Estimated by a model fitted to DFT

With ML-estimated r2SCAN, we obtain for Re on Ta moving with a neighbouring V_Ta in TaC (rock-salt) a migration barrier of 4.85 eV.

Calculations on Au_int with charge +2 in polar orthorhombic HfO2 with ML-predicted r2SCAN yield an activation energy for migration of 1.74 eV.

Calculations on interstitial Cr [0] in SiGe (F-43m) (ordered zinc-blende) with ML-predicted r2SCAN yield an activation energy for migration of 0.72 eV.

With surrogate HSE06, we obtain for interstitially diffusing Sr in the +2 charge state in InGaZnO4 (ordered crystalline) a kinetic barrier to long-range diffusion of 1.28 eV.

Calculations on interstitial In [+3] in ZnO (wurtzite) with ML-estimated HSE06 yield a hopping barrier for long-range diffusion of 1.17 eV.

Calculations on Al in interstitial configuration in the +1 charge state in GeO2 (rutile) with ML-estimated r2SCAN yield a migration barrier of 1.64 eV.

Calculations on interstitial Zr [+4] in YOF (R-3m) (rhombohedral) with surrogate r2SCAN yield a kinetic barrier to long-range diffusion of 2.55 eV.

Calculations on substitutional Ta on the Zr sublattice diffusing with a Zr vacancy, q = -3 in tetragonal ZrO2 with estimated HSE06 yield an energy barrier for diffusion (excluding formation) of 3.46 eV.

Calculations on Sn_Si–V_Si pair carrying total charge +1 in SiC (4H) with ML-estimated HSE06 yield a migration enthalpy of 6.93 eV.

With ML-r2SCAN, we obtain for mobile interstitial Mn with charge +2 in TiO2 (I41/amd) (anatase) an energy barrier for diffusion (excluding formation) of 0.76 eV.

With estimated r2SCAN, we obtain for Br_Pt with a neighbouring V_Pt in Pt (Fm-3m) (fcc) a migration barrier of 0.97 eV.

Calculations on mobile interstitial S in charge state +1 in Si2N2O (Cmc21) (orthorhombic) with surrogate r2SCAN yield an energy barrier for diffusion (excluding formation) of 0.81 eV.

With ML-r2SCAN, we obtain for W_int in charge state +1 in rhombohedral LaAlO3 a migration barrier of 1.79 eV.

With ML-predicted r2SCAN, we obtain for the interstitial S atom with charge -2 in MgO (rock-salt) a rate-limiting migration barrier of 1.89 eV.

Calculations on Ta_int [+5] in fluorite CaF2 with estimated r2SCAN yield a hopping barrier for long-range diffusion of 3.34 eV.

Calculations on the +2 state of S_O bound to a nearest-neighbour O vacancy in Y3Al5O12 (Ia-3d) (garnet) with ML-estimated r2SCAN yield a migration barrier of 1.81 eV.